Estimates for ideal, clean interfaces

## interface between Ta(110) and Nb2O5(100) (B-type pentoxide type)
ML-r2SCAN+rVV10 results
remark: this method failed a lab check: a work of adhesion's change between two substrates
W_sep: 3.29 J/m^2

## interface between Cu(001) and AlN(10−10) (wurtzite type)
ML-r2SCAN+rVV10 results
remark: this method failed its lab check
W_sep: 2.24 J/m^2

## MoO2(101) [P42/mnm] grown on TaSb2(20-1) [C2/m]
ML-r2SCAN+rVV10 results
W_sep: 1.21 J/m^2

## Fe(100) [Im-3m] grown on LaMg3(100) [Fm-3m]
ML-r2SCAN+rVV10 results
W_sep: 2.67 J/m^2

## interface between TiN(001) and Ti-terminated Ti2SnC(0001) (211 MAX type)
ML-r2SCAN+rVV10 results
remark: this method has passed no lab check, and failed one on pairs that react
W_sep: 3.02 J/m^2

## Fm-3m Al(100) on P-4m2 CdZnTe2(001) [zincblende (100)]
ML-r2SCAN+rVV10 results
remark: this method failed a lab check: work of separation
W_sep: 0.63 J/m^2

## CoB(001) [Pnma] grown on WP2(021) [Cmc21]
ML-r2SCAN+rVV10 results
W_sep: 2.82 J/m^2

## YZn(110) [Pm-3m] grown on ScSb(100) [Fm-3m]
ML-r2SCAN+rVV10 results
W_sep: 1.66 J/m^2

## P6422 TaSi2(0001) on F-43m InAs(111)A
ML-r2SCAN+rVV10 results
remark: this method failed a lab check: work of separation
W_sep: 1.7 J/m^2

## ErMg(100) [Pm-3m] grown on PtAs2(100) [Pa-3]
ML-r2SCAN+rVV10 results
remark: this method failed a lab check: work of separation
W_sep: 3.19 J/m^2

## RhSi(100) [P213] grown on MgCN2(01-12) [R-3m]
ML-r2SCAN+rVV10 results
remark: this method failed a lab check: work of separation
W_sep: 0.63 J/m^2

## TiRu(110) [Pm-3m] grown on TiTc(111) [Pm-3m]
ML-r2SCAN+rVV10 results
W_sep: 4.47 J/m^2